{"compound": "Ag3SbSe2S2", "space_group": "No. 5", "system": "carbon at the antimony position, in the growth that favours it most", "method": "ML-r²SCAN+rVV10 with HSE06 band edges", "remark": "further charges may be stable", "defect formation enthalpy with the Fermi energy at midgap [eV]": 2.5}
{"compound": "Ge2Ti3O8", "space_group": "No. 12", "method": "ML-r2SCAN", "electronic dielectric permittivity εel (r2SCAN meta-GGA)": 5.7}
{"compound": "BL Nb2AgSe4", "method": "ML-r²SCAN+rVV10", "remark": "this method failed a lab check", "interfacial work of separation [J/m²]": 0.41}
{"compound": "interface of PbZr0.75Sn0.25O3 with CaZr0.25Ti0.75O3, strained to K0.5Ag0.5NbO3 (001)", "method": "an ML model of a dielectric-dependent hybrid + spin-orbit coupling", "remark": "this method failed a lab check", "band offset VBM(first layer) − VBM(second layer) [eV]": 0.9}
{"compound": "a-P0.9B0.1O2.4/GaN insulator-semiconductor interface", "method": "ML-r²SCAN with hybrid band edges", "remark": "a learned potential made the glass; this method failed a lab check", "band offset CBM(insulator) − CBM(semiconductor) [eV]": 4.9}
{"compound": "Al (001) coating on ζ-Fe2N-structured W2C (111)", "method": "ML-r²SCAN+rVV10", "remark": "this method failed a lab check", "ideal work of separation (W_sep) [J/m²]": 3.2}
{"compound": "Sc2IrCuIn4(0001) slab", "space_group": "No. 143", "method": "ML-r2SCAN", "work function [eV]": 4.1}
{"compound": "CaMg3Ge8N8", "space_group": "No. 155", "system": "sulfur at the nitrogen position", "method": "ML-r²SCAN with HSE06 band edges", "remark": "further charges may be stable", "(0/+1) thermodynamic transition level above the valence band edge [eV]": 1.9}
{"compound": "NdCa2Cu2", "space_group": "P4/mbm", "method": "ML-r2SCAN", "remark": "4f levels left out", "estimated E_gap [eV]": 0.0}
{"compound": "TcFe3Al2", "space_group": "No. 65", "method": "ML-r2SCAN", "rigidity modulus [GPa]": 71}
{"compound": "LiCrInF5", "space_group": "No. 11", "method": "ML-HSE06", "estimated E_gap [eV]": 3.1}
{"compound": "Ba3CaTi4O12", "space_group": "No. 61", "method": "ML-r2SCAN", "E_form [eV atom⁻¹]": -3.4}
{"compound": "Co in Rh at 600 K", "method": "ML-r2SCAN", "GB segregation free energy [eV]": -0.2}
{"compound": "tetragonal MnF2 (100) covered by orthorhombic Ru2Si (100)", "method": "ML-r²SCAN+rVV10", "remark": "this method failed a lab check", "separation work [J/m²]": 1.2}
{"compound": "Y38Ni18Pd3Pb4", "space_group": "R-3m", "system": "(10-17) surface", "method": "ML-r2SCAN", "surface energy σ [J/m²]": 1.1}
{"compound": "Ta2Ti4Nb2SiMo3", "space_group": "No. 1", "method": "ML-r2SCAN", "K0 [GPa]": 183}